Surrogate-model predictions

Formula  Space group  System  Theory  Result
cubic Y2O3  Ia-3  nearest-neighbour pair of one In atom in place of a host Y atom and a vacancy left by a missing O atom  ML-estimated HSE06  complex binding energy for total charge +2 0.52 eV
β-Ga2O3  C2/m  Fe_Ga-Te_O pair  estimated HSE06  pair binding energy at total charge +5 0.32 eV
monoclinic ZrO2  -  C on O's site next to I on O's site  estimated HSE06  binding energy (positive if they attract) (Fermi level at the host's own trapped hole's level) -1.29 eV
4H-SiC  -  Sb-on-Si substitution and the Te_Si substitutional defect side by side  estimated HSE06  binding energy (positive if they attract) (Fermi level at mid-gap) -0.96 eV
C  Fd-3m  Sn on C's site next to interstitial Co  surrogate HSE06  binding energy associated with Sn_C(0) + Co_i(-1) → Sn_C–Co_i(-1) 1.23 eV
wurtzite ZnO  -  La on Zn's site next to N on O's site  estimated HSE06  stabilization energy of the pair in La_Zn(+1) + N_O(-1) → La_Zn–N_O(0) 0.64 eV
Hf0.5Zr0.5O2 in hafnia's polar orthorhombic form, with Hf and Zr in alternate (001) planes  -  La_Zr-Si_Zr pair  ML-predicted HSE06  binding energy with pair and constituents neutral 0.94 eV
bixbyite In2O3  -  Cl at a site normally held by O as a nearest neighbour of P occupying one In site  estimated HSE06  fixed-charge binding energy (q = +3) -0.42 eV
C-type Sc2O3  -  Cu at a site normally held by Sc directly beside the La-on-Sc substitution  ML-estimated HSE06  energy gain upon Cu_Sc(-2) + La_Sc(0) → Cu_Sc–La_Sc(-2) 0.45 eV
In0.5Ga0.5As, with In and Ga in alternate (001) planes (the real alloy is mostly random)  -  indium vacancy beside the arsenic vacancy  ML-HSE06  E_B (neutral) 2.04 eV
zinc-blende ZnSe  F-43m  Se vacancy with one Mo atom in place of a host Zn atom as its nearest neighbour  surrogate HSE06  binding energy (positive if they attract) (Mo_Zn(0) + v_Se(+2) → Mo_Zn–v_Se(+2)) 0.52 eV
wurtzite GaN  -  Cd on Ga's site next to Hf on Ga's site  ML-predicted HSE06  charge-neutral pair binding energy 3.29 eV
c-Si  -  first-neighbour pair formed by the F interstitial and an extra Si atom between lattice sites  estimated HSE06  binding energy of the complex formed via F_i(-1) + Si_i(0) → F_i–Si_i(-1) 1.66 eV
sapphire (Al2O3)  -  In replacing an Al atom beside C in place of one O atom  estimated HSE06  E_B (neutral) 0.4 eV
low quartz (SiO2)  -  1NN complex of F at an interstitial site with interstitial Cu  ML-estimated HSE06  fixed-charge binding energy for Cu_i(+1) + F_i(-1) → Cu_i–F_i(0) 1.45 eV
monoclinic HfO2  -  Sn occupying one Hf site directly beside the As_Hf substitutional defect  surrogate HSE06  binding energy (Fermi level at mid-gap) 0.19 eV
zinc-blende InP  -  Nb_In-V_In pair  estimated HSE06  complex binding energy for total charge -1 1.62 eV
bulk 2H-MoS2  -  one Fe atom in place of a host Mo atom and the F-on-S substitution side by side  ML-predicted HSE06  binding energy (positive if they attract) (Fermi level at the conduction band's bottom) 0.08 eV
rhombohedral LaAlO3  -  Sc on La's site next to a vacancy of O  surrogate HSE06  binding energy with the Fermi level at mid-gap 0.38 eV
hexagonal La2O3  -  substitutional Al on the La sublattice next to an extra, interstitial Be atom  ML-predicted HSE06  binding energy (positive if they attract) (Al_La(0) + Be_i(+2) → Al_La–Be_i(+2)) 0.79 eV
zinc-blende GaAs  -  nearest-neighbour configuration of the Mn interstitial and a single Re atom replacing Ga  ML-predicted HSE06  binding energy (positive if they attract) (Re_Ga(0) + Mn_i(+1) → Re_Ga–Mn_i(+1)) 0.73 eV
cuprite (Cu2O)  -  carbon on the copper site next to carbon on the oxygen site  ML-estimated HSE06  Fermi-level-dependent binding energy at mid-gap 2.49 eV
cubic BAs  F-43m  interstitial H next to interstitial O  ML-estimated HSE06  binding energy (positive if they attract) (H_i(-1) + O_i(0) → H_i–O_i(-1)) 0.43 eV
zinc-blende BN  -  Mg substituting for B in the first coordination shell of interstitial Na  ML-predicted HSE06  binding energy evaluated at the conduction band's bottom 1.19 eV